Estimates, from a fitted model

Columns: ML-estimated ε_∞; ML-estimated band gap [eV]
Co2C7S2O7 = 3.07 3.65
molybdenum(IV) chloride (MoCl4) = 4.73 1.48
Zr0.75FeHf0.25F6 (space group P-1) = 2.09 3.34
In0.6PGa0.4 = 9.2 1.84
LuCsSe2 = 5.1 3.13